Surrogate-model predictions

{"formula": "4H-SiC", "sg": "#186", "case": "substitutional Se impurity at the C site next to vanadium in an interstitial position", "xc": "estimated HSE06", "E_bind for Se_C⁰ + vanadiumᵢ⁰ → (Se_C-vanadiumᵢ)⁰ (positive if bound) [eV]": 1.13}
{"formula": "diamond cubic Si", "case": "As in place of one Si atom next to a Sc atom occupying a Si site", "xc": "estimated HSE06", "binding energy in the neutral charge state [eV]": 1.88}
{"formula": "α-quartz SiO2", "sg": "P3221", "case": "Ca_Si-Zr_Si complex", "xc": "ML-estimated HSE06", "binding energy (positive if they attract) (Ca_Si(0) + Zr_Si(0) → Ca_Si–Zr_Si(0)) [eV]": 1.27}
{"formula": "monoclinic InGaZnO4 (IGZO)", "sg": "P2/m", "case": "complex formed by an interstitial vanadium atom and Ga-site Ta, chemically ordered alloy", "xc": "ML-HSE06", "E_bind (energy released on pairing) for (Ta_Ga-vanadium_i)[4+] formed from Ta_Ga[2+] + vanadium_i[2+] [eV]": -1.15}
{"formula": "bulk 2H-WSe2", "case": "nearest-neighbor pair of a Te atom occupying a Se site and a F atom occupying a Se site", "xc": "ML-predicted HSE06", "binding energy (positive if they attract) (F_Se(+1) + Te_Se(0) → F_Se–Te_Se(+1)) [eV]": 0.21}
{"formula": "rock-salt MgO", "case": "single Li interstitial as a nearest neighbour of a single Y atom replacing Mg", "xc": "ML-estimated HSE06", "reaction energy gain for Y_Mg(+1) + Li_i(+1) → Y_Mg–Li_i(+2) [eV]": -0.48}
{"formula": "rhombohedral LaAlO3", "sg": "R-3c", "case": "F_O-Sn_La complex", "xc": "surrogate HSE06", "binding energy evaluated at mid-gap [eV]": 0.05}
{"formula": "wurtzite AlN", "case": "nearest-neighbor pair of a Na interstitial and Ga in place of one Al atom", "xc": "estimated HSE06", "E_B (neutral) [eV]": 0.09}